Estimates for ideal, clean interfaces

Crystal & Functional & Remark & W_sep [J m-2] \\
\hline
P63/mmc Nb2GaC(0001) on Fm-3m TaN(100) & ML-r2SCAN+rVV10 & - & 3.62 \\
Pnma Ca2SiO4(100) on P41212 SiO2(100) & ML-r2SCAN+rVV10 & - & 3.08 \\
aluminum(001)–osmium dioxide (101) (rutile type) interface & ML-r2SCAN+rVV10 & this method has passed no lab check, and failed one on pairs that react & 3.6 \\
3C-Ag(110) with an orthorhombic IrGe(101) overlayer & ML-r2SCAN+rVV10 & - & 2.19 \\
P63/mcm Nb5N6(10-10) on Pm-3m YAg(110) & ML-r2SCAN+rVV10 & - & 3.23 \\
F-43m ZnTe(110) on Pnma GeS(100) & ML-r2SCAN+rVV10 & - & 0.27 \\
orthorhombic zirconium digermanide (010) with a cubic BaNbO3(100) overlayer & ML-r2SCAN+rVV10 & - & 2.15 \\
hafnium(0001)–Al-terminated lithium aluminate (101) (γ-LiAlO2 type) interface & ML-r2SCAN+rVV10 & this method failed a lab check: a work of adhesion's change between two substrates & 2.36 \\
γ-Ni(100) with a face-centered cubic aluminum(110) overlayer & ML-r2SCAN+rVV10 & - & 4.16 \\
Pm-3m Pd3Sn(111) on P4mm PbTiO3(100) & ML-r2SCAN+rVV10 & this method failed a lab check: work of separation & 1.01 \\
tetragonal copper gallium sulfide (110) with a rhombohedral KLaO2(0001) overlayer & ML-r2SCAN+rVV10 & - & 0.25 \\
P6/mmm HfB2(10-11) on P63/mmc Os(0001) & ML-r2SCAN+rVV10 & - & 4.65 \\
cubic rubidium oxide (110) with an orthorhombic copper germanium telluride (010) overlayer & ML-r2SCAN+rVV10 & this method failed a lab check: work of separation & 1.02 \\
monoclinic SrBi2O4(100) with a cubic FeNi3(110) overlayer & ML-r2SCAN+rVV10 & this method failed a lab check: work of separation & 1.33 \\
cubic zinc selenide (100) with a NaCl-type terbium arsenide (100) overlayer & ML-r2SCAN+rVV10 & this method failed a lab check: work of separation & 0.97 \\
Pm-3m ZrRu(111) on Fm-3m Co2FeAl(111) & ML-r2SCAN+rVV10 & - & 4.27 \\
cubic cesium hydride (100) with a L12 VRh3(110) overlayer & ML-r2SCAN+rVV10 & this method failed a lab check: work of separation & 1.52 \\
I-42d MgGeP2(110) on I-42m Cu2HgGeS4(110) & ML-r2SCAN+rVV10 & - & 1.02 \\
Al3Sc(111) on N-ended MoN(11−20) (δ-MoN structure) & ML-r2SCAN+rVV10 & this method has passed no lab check, and failed one on pairs that react & 2.5 \\
tetragonal AgYTe2(100) with a β-Mn-type Mo3Al2C(100) overlayer & ML-r2SCAN+rVV10 & this method failed a lab check: work of separation & 1.8 \\
cubic SnF3(100) with a cubic Sc3InN(100) overlayer & ML-r2SCAN+rVV10 & this method failed a lab check: work of separation & 3.87 \\
hexagonal yttrium diboride (10-10) with a D019 trititanium aluminide (0001) overlayer & ML-r2SCAN+rVV10 & - & 5.09 \\
B2 TmTl(110) with a tetragonal Sr2Nb5O9(001) overlayer & ML-r2SCAN+rVV10 & - & 1.99 \\
I4/mcm V5Si3(110) on Pm-3m MgAu(110) & ML-r2SCAN+rVV10 & - & 2.79 \\